Neural-network predictions for known or invented materials (not simulated directly)

We ran ML-r²SCAN on dilute-limit Cu incorporation in Ga (Im-3m, No. 229) and found that its enthalpy of solution from the pure element is 0.14 eV.
When the (011) surface of La2BiInO7 (Imma) (from the bulk band edges) is calculated with ML-HSE06, the ionization potential is 6.57 eV.
When the InGaAs (In fraction 0.3125)/AlAs heterojunction, pseudomorphic on Cd0.125Mg0.875S0.9375Se0.0625(001) is calculated with ML-HSE06 + spin-orbit coupling (remark: this method failed a lab check), the Ev(In0.3125Ga0.6875As) - Ev(AlAs) is 0.69 eV.
We ran ML-r²SCAN+rVV10 with HSE06 band edges on a cubic BaNbO3(100)/tetragonal Ba3In2O6(001) Schottky contact (remark: this method failed a lab check) and found that its n-type Schottky barrier is -0.47 eV.
When Cs3NaSe (Pm-3m, No. 221) is calculated with ML-r²SCAN+rVV10, the compression modulus is 8.6 GPa.
We ran ML-r²SCAN on the Y–Ni exchange defect in NiY2O6 (P-31m, No. 162) (charge: 0) and found that its swap energy ΔE_swap for two nearby atoms is 2.63 eV.
When TbTiAl (P-62m, No. 189) is calculated with ML-r²SCAN, the shear modulus is 45.3 GPa.
When a tetragonal Nb5Si3(110)/cubic KTaO3(110) Schottky contact is calculated with ML-r²SCAN+rVV10 with HSE06 band edges (remark: this method failed a lab check), the n-type Schottky barrier is -0.24 eV.
When a neutral vacancy on the C sublattice in V4SiC3 (P63/mmc, No. 194) (C-rich) is calculated with ML-r²SCAN, the formation energy E_f is 0.12 eV.
We ran ML-r²SCAN on NdNiO3 (R-3c, No. 167) and found that its formation energy is -2.45 eV atom⁻¹.
We ran ML-r²SCAN on Sc2Al3Ni7Sn6 (P21/m, No. 11) and found that its Drude plasma frequency is 3.20 eV.
We ran ML-r²SCAN with HSE06 band edges on substitutional Ga in Si (Fd-3m, No. 227) (remark: further charges may be stable) and found that its ε(1−/0) − Ev is 0.06 eV.
When interstitial Cu diffusion in Cu2MgOSe4 (Pmn21, No. 31) (ion charge: 1, path: the easiest) is calculated with ML-HSE06 on a learned potential's paths, the diffusion energy barrier is 0.24 eV.
We ran ML-r²SCAN+rVV10 on orthorhombic SrRuO3(100) deposited on cubic C(110), fit 4 (remark: this method failed a lab check) and found that its work of interfacial separation is 3.16 J/m2.
We ran ML-r²SCAN+rVV10 on SrPtIn (Pnma, No. 62) and found that its formation energy is -0.89 eV atom⁻¹.
When Al on Te's site in Ba2Al2Te5 (R-3m) is calculated with ML-HSE06 (remark: further charges may be stable), the ε(1−/0) − Ev is 1.26 eV.